The following values are all machine-learning estimates of the named functional's results, rather than calculations or measurements. Some random noise has been added.

Here the interfacial segregation energy for Li at an interstitial site where TaSi2 meets SiGe(110) (remark: an idealized interface) is given by ML-predicted r²SCAN as -0.88 eV.
Applied to an interstitial Li atom placed at the TiC (rock salt)-on-Ge(111) interface (remark: an idealized interface), ML-predicted r²SCAN gives the dopant segregation energy as about -0.4 eV.
Modelling O at an interstitial site next to Fe at an interstitial site in alpha-gallium(III) nitride with ML-predicted HSE06, one finds that the binding energy of the complex (> 0 is attractive) for neutral defects is 2.9 eV.
The predicted energy of segregation (dopant at the optimal interface site minus dopant in the semiconductor) for the Ni2Ga3 (relaxed from COD 7221118)/Si(001) heterointerface hosting an interstitial F atom (remark: an idealized interface), using ML-predicted r²SCAN, is -1.4 eV.
The predicted interfacial segregation energy (energy at the preferred interface site, taking the semiconductor interior as zero) for an interface between Lu3Si5 (AlB2 type with ordered vacancies) and Si(111) containing the Ni interstitial (remark: an idealized interface), using ML-predicted r²SCAN, is -1.7 eV.
This section concerns the Nb(110)-on-polar orthorhombic hafnia-type ZrO2(100) interface carrying 6.5 O atoms per square nanometre (remark: not checked against measurements), whose relaxed work of separation (cost per unit area of detaching the film, with the impurity on the more favourable face) in ML-predicted r²SCAN is 1.6 J m⁻².
ML-predicted r²SCAN predicts the dopant segregation energy for a single Al atom replacing Si placed at the a-Si0.7Ge0.3O2-on-Si(001) interface (remark: an idealized interface; a learned potential made the glass) to be -2.06 eV.
Going by ML-predicted r²SCAN, the interfacial segregation energy for one Mo atom in an interstitial position at an interface site in the Ir2Si/Si(111) stack (remark: an idealized interface) should be about -1.7 eV.
System: the (Clᵢ + Ga_Si) complex in 3C-carborundum; functional: ML-predicted HSE06; association energy (neutral defects, energy cost of separating the pair): about 1.4 eV.
When the Nbᵢ-Hfᵢ complex in zinc blende Si₀.₅Ge₀.₅ (ordered alloy) is treated with ML-predicted HSE06, the binding energy (positive if they attract) (between neutral defects) is 1.3 eV.
ML-predicted HSE06 binding energy of the complex (neutral defects, positive means attraction) for Zn on W's site next to interstitial Cr in 2H-WSe2 (P63/mmc): about 3.7 eV.
The best-site segregation energy (interface minus semiconductor interior) obtained with ML-predicted r²SCAN for a substitutional Be atom at the interface that SiGe3(001) forms with a-Tm0.7Al0.3O0.91N0.39 (remark: an idealized interface; a learned potential made the glass) is 0.2 eV.
